Estimated by a model fitted to DFT

crystal & space group & case & method & result \\
\hline
zinc-blende BN & - & indium–strontium complex ($\mathrm{In_{B}}$–$\mathrm{Sr_{B}}$) & surrogate HSE06 & E$_{bind}$ (($\mathrm{In_{B}}$-$\mathrm{Sr_{B}}$)[-] from $\mathrm{In_{B}}$[0] + $\mathrm{Sr_{B}}$[-], positive if bound) -0.04 eV \\
tetragonal GeO$_2$ & - & vacancy–copper complex ($\mathrm{V_{Ge}}$–$\mathrm{Cu_{i}}$) & estimated HSE06 & E$_{bind}$ (($\mathrm{V_{Ge}}$-$\mathrm{Cu_{i}}$)[2-] from $\mathrm{V_{Ge}}$[3-] + $\mathrm{Cu_{i}}$[+], positive if bound) 4.74 eV \\
monoclinic HfO$_2$ & P2$_1$/c, No. 14 & titanium–potassium complex ($\mathrm{Ti_{Hf}}$–$\mathrm{K_{i}}$) & ML-estimated HSE06 & E$_{bind}$ (($\mathrm{Ti_{Hf}}$-$\mathrm{K_{i}}$)[-] from $\mathrm{Ti_{Hf}}$[2-] + $\mathrm{K_{i}}$[+], positive if bound) 1.14 eV \\
diamond cubic Si & - & chromium–nitrogen complex ($\mathrm{Cr_{i}}$–$\mathrm{N_{i}}$) & estimated HSE06 & E$_{bind}$ (E$_F$ at the CBM, positive if bound) 1.89 eV \\
wurtzite BeO & P63mc & W on Be's site next to a vacancy of O & surrogate HSE06 & E$_{bind}$ (($\mathrm{W_{Be}}$-$\mathrm{V_{O}}$)[+] from $\mathrm{W_{Be}}$[+] + $\mathrm{V_{O}}$[0], positive if bound) 2.73 eV \\
bixbyite In2O3 & Ia-3 & interstitial Fe next to interstitial H & ML-HSE06 & E$_{bind}$ (($\mathrm{Fe_{i}}$-$\mathrm{H_{i}}$)[3+] from $\mathrm{Fe_{i}}$[2+] + $\mathrm{H_{i}}$[+], positive if bound) -0.5 eV \\
A-La$_2$O$_3$ & - & selenium–tin complex ($\mathrm{Se_{O}}$–$\mathrm{Sn_{La}}$) & ML-predicted HSE06 & E$_{bind}$ (($\mathrm{Se_{O}}$-$\mathrm{Sn_{La}}$)[7+] from $\mathrm{Se_{O}}$[6+] + $\mathrm{Sn_{La}}$[+], positive if bound) 0.15 eV \\
MgO & Fm-3m & Al on Mg's site next to In on Mg's site & ML-estimated HSE06 & E$_{bind}$ (E$_F$ at midgap, positive if bound) -0.41 eV \\
ceria (CeO2) & Fm-3m & Sb on Ce's site next to Sb on Ce's site & estimated HSE06 & E$_{bind}$ (($\mathrm{Sb_{Ce}}$-$\mathrm{Sb_{Ce}}$)[0] from $\mathrm{Sb_{Ce}}$[-] + $\mathrm{Sb_{Ce}}$[+], positive if bound) 0.36 eV \\
4H-SiC & P63mc & F on C's site next to interstitial Ni & ML-HSE06 & E$_{bind}$ (($\mathrm{F_{C}}$-$\mathrm{Ni_{i}}$)[-] from $\mathrm{F_{C}}$[0] + $\mathrm{Ni_{i}}$[-], positive if bound) 2.26 eV \\
ZnTe & F$\bar{4}$3m, No. 216 & aluminum–strontium complex ($\mathrm{Al_{Zn}}$–$\mathrm{Sr_{Zn}}$) & ML-estimated HSE06 & E$_{bind}$ (E$_F$ at midgap, positive if bound) 0.1 eV \\
beta-Ga$_2$O$_3$ & - & cobalt–gallium complex ($\mathrm{Co_{i}}$–$\mathrm{Ga_{i}}$) & ML-estimated HSE06 & E$_{bind}$ (($\mathrm{Co_{i}}$-$\mathrm{Ga_{i}}$)[4+] from $\mathrm{Co_{i}}$[+] + $\mathrm{Ga_{i}}$[3+], positive if bound) -0.97 eV \\
diamond-cubic Ge & - & boron–fluorine complex ($\mathrm{B_{Ge}}$–$\mathrm{F_{i}}$) & ML-predicted HSE06 & E$_{bind}$ (($\mathrm{B_{Ge}}$-$\mathrm{F_{i}}$)[2-] from $\mathrm{B_{Ge}}$[-] + $\mathrm{F_{i}}$[-], positive if bound) -0.2 eV \\
α-Al$_2$O$_3$ & - & silicon–sodium complex ($\mathrm{Si_{Al}}$–$\mathrm{Na_{i}}$) & estimated HSE06 & E$_{bind}$ (($\mathrm{Si_{Al}}$-$\mathrm{Na_{i}}$)[0] from $\mathrm{Si_{Al}}$[-] + $\mathrm{Na_{i}}$[+], positive if bound) 1.37 eV \\
wurtzite GaN & P6$_3$mc, No. 186 & scandium–nitrogen complex ($\mathrm{Sc_{Ga}}$–$\mathrm{N_{i}}$) & ML-estimated HSE06 & E$_{bind}$ (neutral pair from neutral constituents, positive if bound) 0.52 eV \\
zinc-blende GaAs & F$\bar{4}$3m, No. 216 & fluorine–gallium complex ($\mathrm{F_{As}}$–$\mathrm{Ga_{As}}$) & ML-predicted HSE06 & E$_{bind}$ (E$_F$ at the VBM, positive if bound) 0.33 eV \\